crystal  functional  remark  result
InxAl1−xAs (x = 0.75)–In0.0625Ga0.9375As0.3125Sb0.6875 heterointerface, coherently strained to (110)-oriented GaSb  ML-HSE06+SOC  this method failed a lab check  valence band lineup (In0.75Al0.25As measured from In0.0625Ga0.9375As0.3125Sb0.6875) -0.58 eV
In0.3125Al0.4375Ga0.25P–InxGa1−xAs (x = 0.25) heterointerface, coherently strained to (110)-oriented GaAs  ML-HSE06+SOC  this method failed a lab check  valence band lineup (In0.3125Al0.4375Ga0.25P measured from In0.25Ga0.75As) -0.81 eV
In0.625Ga0.375As0.9375Sb0.0625–GaAs1−xPx (x = 0.0625) heterointerface, coherently strained to (001)-oriented InP  ML-HSE06+SOC  this method failed a lab check  valence band lineup (In0.625Ga0.375As0.9375Sb0.0625 measured from GaAs0.9375P0.0625) -0.03 eV
InxGa1−xAs (x = 0.4375)–GaAs heterointerface, coherently strained to (001)-oriented GaSb  ML-HSE06+SOC  this method failed a lab check  valence band lineup (In0.4375Ga0.5625As measured from GaAs) -0.14 eV
InxAl1−xAs (x = 0.5625)–InxAl1−xAs (x = 0.5) heterointerface, coherently strained to (001)-oriented InP  ML-HSE06+SOC  this method failed a lab check  valence band lineup (In0.5625Al0.4375As measured from In0.5Al0.5As) 0.05 eV
InAs1−xPx (x = 0.375)–AlAs heterointerface, coherently strained to (110)-oriented GaSb  ML-HSE06+SOC  this method failed a lab check  valence band lineup (InAs0.625P0.375 measured from AlAs) 0.12 eV
In0.5Ga0.5As0.5Sb0.5–AlxGa1−xAs (x = 0.8125) heterointerface, coherently strained to (110)-oriented GaSb  ML-HSE06+SOC  this method failed a lab check  valence band lineup (In0.5Ga0.5As0.5Sb0.5 measured from Al0.8125Ga0.1875As) 0.48 eV
In0.3125Al0.0625Ga0.625P–InxGa1−xAs (x = 0.3125) heterointerface, coherently strained to (001)-oriented GaAs  ML-HSE06+SOC  this method failed a lab check  valence band lineup (In0.3125Al0.0625Ga0.625P measured from In0.3125Ga0.6875As) -0.57 eV
Zn0.8125Cd0.1875S0.4375Se0.5625–GaAs1−xSbx (x = 0.1875) heterointerface, coherently strained to (001)-oriented AlP  ML-HSE06+SOC  this method failed a lab check  valence band lineup (Zn0.8125Cd0.1875S0.4375Se0.5625 measured from GaAs0.8125Sb0.1875) -1.50 eV
GaAs–GaP heterointerface, coherently strained to (110)-oriented InP  ML-HSE06+SOC  this method failed a lab check  valence band lineup (GaAs measured from GaP) 0.25 eV
CdxMg1−xTe (x = 0.5)–Hg0.6875Cd0.125Mg0.1875S0.0625Te0.9375 heterointerface, coherently strained to (001)-oriented CdTe  ML-HSE06+SOC  this method failed a lab check  valence band lineup (Cd0.5Mg0.5Te measured from Hg0.6875Cd0.125Mg0.1875S0.0625Te0.9375) -0.52 eV
Ge–Ge1−xSnx (x = 0.03125) heterointerface, coherently strained to (110)-oriented Si  ML-HSE06+SOC  this method failed a lab check  valence band lineup (Ge measured from Ge0.96875Sn0.03125) -0.06 eV
In0.375Ga0.625P/Al0.4375Ga0.5625As on GaAs(110)  ML-HSE06+SOC  this method failed a lab check  valence band lineup (In0.375Ga0.625P measured from Al0.4375Ga0.5625As) -0.20 eV
In0.0625Al0.3125Ga0.625N–AlxGa1−xN (x = 0.5) heterointerface, coherently strained to (0001)-oriented GaN  ML-HSE06+SOC  this method failed a lab check  valence band lineup (In0.0625Al0.3125Ga0.625N measured from Al0.5Ga0.5N) 0.17 eV
InxGa1−xAs (x = 0.1875)–In0.8125Al0.0625Ga0.125P heterointerface, coherently strained to (001)-oriented InP  ML-HSE06+SOC  this method failed a lab check  valence band lineup (In0.1875Ga0.8125As measured from In0.8125Al0.0625Ga0.125P) 0.52 eV
Hg0.5Zn0.125Mg0.375S0.375Se0.5Te0.125–InxAl1−xSb (x = 0.5625) heterointerface, coherently strained to (110)-oriented In0.5625Ga0.4375As  ML-HSE06+SOC  this method failed a lab check  valence band lineup (Hg0.5Zn0.125Mg0.375S0.375Se0.5Te0.125 measured from In0.5625Al0.4375Sb) -1.55 eV
HgxCd1−xS (x = 0.3125)–Zn0.5625Mg0.4375S0.625Te0.375 heterointerface, coherently strained to (001)-oriented Al0.25Ga0.75As  ML-HSE06+SOC  this method failed a lab check  valence band lineup (Hg0.3125Cd0.6875S measured from Zn0.5625Mg0.4375S0.625Te0.375) -0.67 eV
InxGa1−xAs (x = 0.5)–Hg0.5Zn0.5Se0.6875Te0.3125 heterointerface, coherently strained to (001)-oriented ZnTe  ML-HSE06+SOC  this method failed a lab check  valence band lineup (In0.5Ga0.5As measured from Hg0.5Zn0.5Se0.6875Te0.3125) 0.27 eV
In0.75Al0.25As0.25P0.75–In0.25Al0.75As0.4375P0.5625 heterointerface, coherently strained to (001)-oriented InAs  ML-HSE06+SOC  this method failed a lab check  valence band lineup (In0.75Al0.25As0.25P0.75 measured from In0.25Al0.75As0.4375P0.5625) 0.00 eV
InAs1−xPx (x = 0.0625)–InxGa1−xP (x = 0.875) heterointerface, coherently strained to (001)-oriented In0.4375Al0.5625As0.5P0.5  ML-HSE06+SOC  this method failed a lab check  valence band lineup (InAs0.9375P0.0625 measured from In0.875Ga0.125P) 0.64 eV
InAs1−xSbx (x = 0.1875)–In0.4375Al0.375Ga0.1875Sb heterointerface, coherently strained to (001)-oriented InAs  ML-HSE06+SOC  this method failed a lab check  valence band lineup (InAs0.8125Sb0.1875 measured from In0.4375Al0.375Ga0.1875Sb) -0.39 eV
Zn0.375Cd0.625Se/Hg0.5625Cd0.4375Se on InP(110)  ML-HSE06+SOC  this method failed a lab check  valence band lineup (Zn0.375Cd0.625Se measured from Hg0.5625Cd0.4375Se) -0.51 eV
Si1−xGex (x = 0.40625)–Si1−xSnx (x = 0.0625) heterointerface, coherently strained to (110)-oriented Ge  ML-HSE06+SOC  this method failed a lab check  valence band lineup (Si0.59375Ge0.40625 measured from Si0.9375Sn0.0625) 0.12 eV
In0.4375Al0.5625As0.25P0.75/In0.75Ga0.25P on GaAs(001)  ML-HSE06+SOC  this method failed a lab check  valence band lineup (In0.4375Al0.5625As0.25P0.75 measured from In0.75Ga0.25P) -0.22 eV